Estimated by a model fitted to DFT

Within estimated HSE06, Bi on C's site next to a vacancy of Si in 4H-SiC is found to have a fixed-charge binding energy for Bi_C(+1) + v_Si(-2) → Bi_C–v_Si(-1) of 5.44 eV.
Within estimated HSE06, a single Li interstitial directly beside the Li_i defect in monoclinic HfO2 is found to have a E_B (neutral) of 0.76 eV.
Within ML-predicted HSE06, aluminum at a carbon site next to substitutional chlorine on the carbon sublattice in cubic diamond (C) is found to have a binding energy when E_F lies at mid-gap of 2.94 eV.
Within estimated HSE06, Be on Ga's site next to interstitial F in zinc-blende GaAs is found to have a binding energy evaluated at the valence band's top of 0.7 eV.